Q: What does ML-HSE06 give for Nb on Ti's site in Ca2TiO4 [Pnma] (remark: further charges may be stable)?
A: The transition level below conduction band (+1/0) is 1.15 eV.

Q: What does ML-r2SCAN with HSE06 band edges give for a W-on-Ta substitution in Li4Ta3VO12 [R3, No. 146] (remark: further charges may be stable)?
A: The transition level below conduction band (+1/0) is 0.87 eV.

Task: estimate the ML-HSE06 result for a La-on-Ca substitution in CaSc2S4 [Pnma, No. 62] (remark: further charges may be stable).
Answer: transition level below conduction band (+1/0) 0.04 eV

Task: estimate the ML-HSE06 result for a Cl-on-O substitution in tricadmium silicate (Cd3SiO5) [P4/nmm, No. 129] (remark: further charges may be stable).
Answer: transition level below conduction band (+1/0) 0.00 eV

Q: What does ML-r2SCAN with HSE06 band edges give for a Mn-on-Y substitution in LiHg2YO4 [Pmn2_1, No. 31] (remark: further charges may be stable)?
A: The transition level below conduction band (+1/0) is 1.50 eV.

Task: estimate the ML-r2SCAN+rVV10 with HSE06 band edges result for a S-on-Be antisite in Cd2ZnBeS4 [Pc, No. 7] (remark: further charges may be stable).
Answer: transition level below conduction band (+1/0) 2.25 eV

Q: What does ML-HSE06 give for a Nb-on-Ti substitution in Cd2TiSi2O8 [P4bm, No. 100] (remark: further charges may be stable)?
A: The transition level below conduction band (+1/0) is 0.84 eV.

Task: estimate the ML-HSE06 result for a H interstitial in AgInSeS [Cc, No. 9] (remark: further charges may be stable).
Answer: transition level below conduction band (+1/0) 0.00 eV

Task: estimate the ML-r2SCAN+rVV10 with HSE06 band edges result for interstitial F in AsOF3 [P21/c] (remark: further charges may be stable).
Answer: transition level below conduction band (+1/0) 4.42 eV

Q: What does ML-HSE06 give for Sc on Al's site in InAlSb2 [I-42d] (remark: further charges may be stable)?
A: The transition level below conduction band (+1/0) is 1.66 eV.

Task: estimate the ML-r2SCAN+rVV10 with HSE06 band edges result for Al on Mg's site in BaMg2P2 [P-3m1] (remark: further charges may be stable).
Answer: transition level below conduction band (+1/0) 0.03 eV

Q: What does ML-r2SCAN+rVV10 with HSE06 band edges give for interstitial S in BaSr5S6 [C2/m] (remark: further charges may be stable)?
A: The transition level below conduction band (+1/0) is 3.11 eV.